Surrogate-model predictions

Q: What does ML-r2SCAN+rVV10 give for tetragonal V3S(110) on a rhombohedral NaTlO2(10-14) substrate (remark: this method failed a lab check: work of separation)?
A: The work of separation is 3.07 J/m².

Q: What does ML-r2SCAN+rVV10 give for hexagonal Pt2B(0001) on a cubic TiRu(110) substrate?
A: The work of separation is 4.71 J/m².